Rough figures, taken from calculations and perturbed at random

We ran approximate HSE on a F(C)-v(Si) pair in 4H-silicon carbide (P6_3mc) and found that its transition level above valence band (+2/+1) is 0.51 eV.

When a La(Hf)-La(Zr) pair in ordered Hf0.5Zr0.5O2 (Pc) (an ordered alloy) is calculated with approximate HSE, the transition level above valence band (0/-2) is 0.53 eV.

When Mg on Zr's site next to N on O's site in monoclinic ZrO2 (P21/c) is calculated with approximate HSE, the transition level above valence band (+3/+2) is 1.38 eV.

When a Mn(Ga)-v(Ga) pair in gallium(III) nitride is calculated with approximate HSE, the transition level above valence band (-2/-3) is 1.8 eV.

We ran approximate HSE on a B(C)-S(C) pair in diamond (carbon) and found that its transition level above valence band (+1/0) is 3.61 eV.

We ran approximate HSE on a C(O)-Ti(Al) pair in sapphire (aluminum oxide) and found that its transition level above valence band (0/-1) is 3.19 eV.

When a Sc(Hf)-Y(Hf) pair in hafnia (Pca2_1) is calculated with approximate HSE (remark: the host may rearrange around Sc_Hf–Y_Hf(+1); a lower state of Sc_Hf–Y_Hf(+1) may be missing; the host may rearrange around Sc_Hf–Y_Hf(0)), the transition level above valence band (+1/0) is 0.57 eV.

When C(O) in low quartz (silicon dioxide) is calculated with approximate HSE, the transition level above valence band (-1/-2) is 5.84 eV.

We ran approximate HSE on Ge on Si's site next to P on Si's site in beta-Si3N4 (P63/m) and found that its transition level above valence band (+1/-1) is 4.01 eV.

When a Ga(As)-Se(As) pair in gallium(III) arsenide is calculated with approximate HSE, the transition level above valence band (0/-1) is 0.13 eV.

When Mo(Ga) in beta-gallium(III) oxide (C2/m) is calculated with approximate HSE, the transition level above valence band (+1/0) is 3.24 eV.